Surrogate-model predictions

tetragonal TaAs(101)/fcc Th(110) stack / ML-r2SCAN+rVV10 / work of separation 2.9 J/m2
orthorhombic ZrGe₂(010)/cubic SrTe(100) stack / ML-r2SCAN+rVV10 (remark: this method failed a lab check: work of separation) / work of separation 0.7 J/m2